- tetragonal Mn2Nb9AlSi4B3 in P42/mnm, no. 136: ML-r2SCAN reflectivity at 650 nm 54.2 %
- cubic Y2Mg8Ni4Ag5 in F-43m, no. 216: ML-r2SCAN reflectivity at 650 nm 65.0 %
- MgZn2In3Te5 in Fmm2: ML-r²SCAN+rVV10 reflectivity at 650 nm 31.1 %
- cubic Sc4AuSi12 in Im-3m, no. 229: ML-r2SCAN reflectivity at 650 nm 62.9 %
- hexagonal HfNbB4 in P6/mmm, no. 191: ML-r2SCAN reflectivity at 650 nm 59.9 %
- Zr4ScNi3Pt4Rh2 in C2/m: ML-r2SCAN reflectivity at 650 nm 55.3 %
- Ti2MnP2 in P4/mbm: ML-r2SCAN reflectivity at 650 nm 53.1 %
- tetragonal TaNb2Sn in P-4m2, no. 115: ML-r2SCAN reflectivity at 650 nm 55.5 %
- orthorhombic Hf6Mn2Cu6Rh3N3 in Immm, no. 71: ML-r2SCAN reflectivity at 650 nm 52.1 %
- orthorhombic Y3In4Ga in Pmm2, no. 25: ML-r2SCAN reflectivity at 650 nm 51.4 %
- orthorhombic Sr2CaRu9 in Immm, no. 71: ML-r2SCAN reflectivity at 650 nm 63.9 %
- Rh4AlIn5 in P4/mmm: ML-r2SCAN reflectivity at 650 nm 54.6 %
- LaNbTi2 in R-3m: ML-r²SCAN+rVV10 reflectivity at 650 nm 63.5 %
- monoclinic Y2Ag7Al3 in P2/m, no. 10: ML-r2SCAN reflectivity at 650 nm 61.7 %
- Cr2Pt2Rh2N in R3m: ML-r2SCAN reflectivity at 650 nm 66.8 %
- Zn3Si2 in P63/mmc: ML-r2SCAN reflectivity at 650 nm 63.7 %